Surrogate-model predictions

formula  space group  case  theory  remark  result
β-Si3N4  P63/m  extra C atom between lattice sites next to B on the Si sublattice  ML-predicted HSE06  shallow levels aren't counted  thermodynamic +1/0 level above the valence band 2.24 eV
SiC  -  Ni_Si–V_Si pair with charge +1, 4H  ML-HSE06  -  activation energy for migration 4.44 eV
baddeleyite-type HfO2  -  S on O's site next to interstitial Fe  surrogate HSE06  -  binding energy (attraction positive) for S_O(0) + Fe_i(-2) → S_O–Fe_i(-2) 0.78 eV
β-Ga2O3  -  nearest-neighbour configuration of Mo at a site normally held by Ga and Na occupying one Ga site  ML-estimated HSE06  -  charge-conserving binding energy for Mo_Ga(+1) + Na_Ga(-2) → Mo_Ga–Na_Ga(-1) 1.01 eV
wurtzite GaN  -  substitutional boron on the gallium sublattice next to silicon at a nitrogen site  estimated HSE06  -  binding energy for B_Ga(0) + Si_N(0) → B_Ga–Si_N(0) 1.26 eV
SiO2  -  +2 state of Cu in interstitial configuration, α-quartz  ML-r2SCAN  -  energy barrier for diffusion (excluding formation) 0.12 eV
alpha-quartz GeO2  P3121  single Ge vacancy next to the C_O substitutional defect  ML-estimated HSE06  shallow levels aren't counted  +3/+2 thermodynamic level (from VBM) 1.87 eV
HfZrO4  Pc  Cu on the Hf site next to interstitial N, an ordered alloy  ML-HSE06  -  binding energy for Cu_Hf(-3) + N_i(-1) → Cu_Hf–N_i(-4) -0.04 eV
silicon  -  S_Si-Mn_i complex  ML-estimated HSE06  -  binding energy (positive if they attract) (Fermi level at the valence band's top) -0.17 eV
zinc-blende GaAs  -  nearest-neighbour pair of Mg occupying one Ga site and a single N interstitial  ML-HSE06  shallow levels aren't counted  ε(-1/-2) referenced to the valence band edge 1.13 eV
BN  F-43m  Ga on B's site next to interstitial F  ML-predicted HSE06  shallow levels aren't counted  +1/0 level relative to the VBM 1.06 eV
corundum (Al2O3)  -  Se_O-Ni_i pair  ML-estimated HSE06  shallow levels aren't counted  position of the +4/+3 level above the VBM 0.52 eV
litharge-type SnO  -  one P atom in place of a host O atom as a nearest neighbour of an empty Sn lattice site  surrogate HSE06  -  binding energy (positive if they attract) (P_O(-1) + v_Sn(-2) + h⁺ → P_O–v_Sn(-2)) 0.74 eV
baddeleyite (ZrO2)  -  Sn_Zr-O_i pair  surrogate HSE06  -  association energy for Sn_Zr(0) + O_i(-2) → Sn_Zr–O_i(-2) 0.08 eV
wurtzite AlN  P63mc  extra, interstitial manganese atom next to an oxygen atom at an interstitial site  surrogate HSE06  -  binding energy evaluated at the conduction band's bottom 0.57 eV
periclase (MgO)  -  S on O's site next to Sc on Mg's site  estimated HSE06  shallow levels aren't counted  transition level above valence band (+3/+1) 0.12 eV
Si2N2O  -  vacancy-mediated Te_N (V_N partner) [+2], orthorhombic  ML-predicted r2SCAN  -  migration barrier 4.48 eV
hexagonal La2O3  -  N_O-Ti_La complex  surrogate HSE06  -  pair binding energy for a Fermi level at mid-gap 0.56 eV
zinc-blende AlAs  -  substitutional hafnium on the aluminum sublattice paired with substitutional hafnium on the aluminum sublattice  estimated HSE06  -  energy lowering upon pairing, Hf_Al(0) + Hf_Al(0) → Hf_Al–Hf_Al(0) 0.45 eV
zinc-blende SiGe  -  single F interstitial adjacent to Mg substituting for Si, an ordered alloy  ML-HSE06  -  binding energy of the pair in charge state -3 -0.26 eV
bixbyite Y2O3  -  Ag on Y's site next to a vacancy of O  ML-HSE06  -  binding energy (positive if they attract) (Ag_Y(-2) + v_O(-1) → Ag_Y–v_O(-3)) 0.76 eV
rhombohedral LaAlO3  R-3c  Ba on Al's site next to interstitial Mn  ML-predicted HSE06  shallow levels aren't counted  ε(+5/+4) − E_V 0.17 eV
InGaZnO4  P2/m  beryllium substituting for zinc next to magnesium substituting for zinc, an ordered alloy  ML-predicted HSE06  -  pair binding energy (Be_Zn(0) + Mg_Zn(0) → Be_Zn–Mg_Zn(0)) 0.03 eV